Rough figures, taken from calculations and perturbed at random

bulk hexagonal BN, beryllium on the boron site beside boron at a nitrogen site; approximate HSE06 (remark: B_N–Be_B(+1) may not be converged; B_N(+1) may not be converged); complex binding energy for total charge +1 3.46 eV
beta-Si3N4 (P63/m), nearest-neighbor pair of a V_N vacancy and Al substituting for Si; approximate HSE06; binding energy (positive if they attract) (between neutral defects) 3.52 eV
3C-SiC, B on Si's site next to interstitial H; approximate HSE06; neutral binding energy 4.39 eV
zinc-blende GaSb, -1 state of F(i); approximate r2SCAN; migration barrier (in all three dimensions) 0.25 eV
zinc-blende SiGe (F-43m), B_Ge substitution paired with an extra, interstitial H atom, an ordered alloy; approximate HSE06; Fermi-level-dependent binding energy at the conduction band's bottom -0.18 eV
periclase (MgO), B substituting for Mg immediately neighbouring a single B atom replacing Mg; approximate HSE06; charge-neutral pair binding energy 5 eV
cubic Y2O3 (Ia-3), Ca on Y's site next to Ge on Y's site; approximate HSE06 (remark: some electrons of Ca_Y–Ge_Y(-3) may be the host's own; some electrons of Ca_Y–Ge_Y(-4) may be the host's own); transition level above valence band (-3/-4) 5.27 eV
polar orthorhombic HfO2, nearest-neighbor pair of a missing O atom and N at an O site; approximate HSE06 (remark: N_O–v_O(+5) may not be converged; a level of N_O–v_O may be missing); thermodynamic +5/+3 level above the valence band 1.3 eV
wurtzite AlN, Zr on the Al sublattice as a nearest neighbour of Y at a site normally held by Al; approximate HSE06; neutral complex dissociation energy 0.27 eV
zinc-blende GaAs, C on As's site next to a vacancy of Ga; approximate HSE06 (remark: C_As–v_Ga can rearrange into a lower defect); CBM-referenced depth of ε(-1/-2) 0.88 eV
HfZrO4, interstitial N, q = -3, ordered ferroelectric; approximate r2SCAN; rate-limiting migration barrier (along [1 0 0]) 1.21 eV
B4 ZnO, Cu_Zn-V_Zn complex; approximate HSE06; charge-neutral pair binding energy 0.18 eV
zinc-blende GaP, complex of Mg at a Ga site and Si at a Ga site; approximate HSE06; E_B (neutral) 2.43 eV
beta-Ga2O3 (C2/m), empty Ga lattice site directly beside Zn on the Ga sublattice; approximate HSE06 (remark: Zn_Ga–v_Ga(+1) can rearrange into a lower defect; the host may rearrange around Zn_Ga–v_Ga(+1); Zn_Ga–v_Ga can rearrange into a lower defect; v_Ga(+1) can rearrange into a lower defect; the host may rearrange around v_Ga(+1); v_Ga can rearrange into a lower defect); energy lowering upon pairing, Zn_Ga(0) + v_Ga(+1) → Zn_Ga–v_Ga(+1) 0.7 eV
hexagonal La2O3 (P-3m1), Y on La's site next to a vacancy of La; approximate HSE06 (remark: the host may rearrange around Y_La–v_La(0); the host may rearrange around v_La(0)); binding energy with pair and constituents neutral 0.27 eV
diamond (C), single Al atom replacing C immediately neighbouring the C vacancy; approximate HSE06; complex binding energy, Al_C(0) + v_C(0) → Al_C–v_C(0) 6.97 eV